Surrogate-model predictions

| compound | functional | remark | result |
|---|---|---|---|
| cubic diiridium phosphide (111) on a trigonal lanthanum oxide (0001) substrate | ML-r²SCAN+rVV10 | this method failed a lab check: work of separation | ideal work of separation (W_sep) 1.44 J m⁻² |
| Pm-3m SrMg(100) on Pm-3m ThRh3(111) | ML-r²SCAN+rVV10 | - | ideal work of separation (W_sep) 2.62 J m⁻² |
| I41md TaP(101) on P63/mmc NiSb(10-10) | ML-r²SCAN+rVV10 | - | ideal work of separation (W_sep) 1.58 J m⁻² |
| sodium(110)/nickel monosilicide (210) interface | ML-r²SCAN+rVV10 | this method has passed no lab check, and failed one on pairs that react | separation work 1.69 J m⁻² |
| cubic beryllium sulfide (110) on a monoclinic indium tantalate (010) substrate | ML-r²SCAN+rVV10 | - | ideal work of separation (W_sep) 0.82 J m⁻² |
| orthorhombic IrGe(001) on a hexagonal thulium(10-10) substrate | ML-r²SCAN+rVV10 | - | ideal work of separation (W_sep) 4.44 J m⁻² |
| Cu(111) on BeO(11−20) (wurtzite structure) | ML-r²SCAN+rVV10 | this method failed a lab check: a work of adhesion's change between two substrates | separation work 0.72 J m⁻² |
| orthorhombic gadolinium orthogallate (100) on an orthorhombic GaO2H(100) substrate | ML-r²SCAN+rVV10 | - | ideal work of separation (W_sep) 1.4 J m⁻² |